The numbers that follow are not calculations or measurements: all are machine-learned estimates of what the specified method would give. Some random noise has been added.

ML-HSE06 predicts the trapping energy (energy released when the neutral cluster binds one more neutral interstitial) for the complex formed when an extra C atom between lattice sites joins the P4V complex in silicon to be 0.3 eV.
Density functional theory with ML-HSE06 puts the pair dissociation energy (energy needed to split the neutral pair into isolated neutral defects) for interstitial W immediately neighbouring the Be_Ge substitutional defect in SiGe, ordered as zinc blende (the real alloy is random) at about 1.69 eV.
Property: complex binding energy (sum of the two neutral formation energies minus that of the neutral pair); system: one Mn atom in an interstitial position and Ru occupying one Ge site side by side in Ge; ML-HSE06 value: about 1.68 eV.
What does ML-HSE06 give for the neutral-state binding energy of the Zn_i defect as a nearest neighbour of Pt at a site normally held by Ge in SiGe, ordered as zinc blende (the real alloy is random)? about 2.1 eV.
The pair stabilization energy (energy saved by combining two neutral defects into a neutral complex) that ML-HSE06 assigns to interstitial C adjacent to a single Ag interstitial in Si (Fd-3m) is 1.2 eV.
